Properties predicted by machine learning for materials that may not exist (not first-principles results).

| compound | space group | case | theory | remark | result |
|---|---|---|---|---|---|
| Fe6NiRu | R-3m | - | ML-DFT-r2SCAN | - | heat of formation -0.03 eV per atom |
| Zr6Re6AlSi5 | P-6 | - | ML-DFT-r2SCAN | - | heat of formation -0.75 eV per atom |
| BaCa2Pb4Se7 | I4/mmm | - | ML-r²SCAN+rVV10 | - | estimated bandgap 1.17 eV |
| Tl(0001) on Pd2Si(10−11) (Fe2P structure) | - | - | ML-r²SCAN+rVV10 | this method failed a lab check | interfacial work of separation 1.56 J m⁻² |
| cesium-I | - | - | ML-DFT-r2SCAN | - | room-temperature resistivity 10.1 uOhm cm |
| Sr3Pt2Zn | Pnma | Zn and Pt on each other's sites, charge: 0 | ML-DFT-r2SCAN | - | energy required to interchange two atoms on nearby lattice sites 0.85 eV |
| LaSi on a 4H-SiC(0001) substrate | - | - | ML-r²SCAN with HSE06 band edges | this method failed a lab check | electron Schottky barrier 0.98 eV |
| TiCrS | Cmmm | Cr and Ti on each other's sites, charge: 0 | ML-DFT-r2SCAN | - | energy required to interchange two atoms on nearby lattice sites 1.54 eV |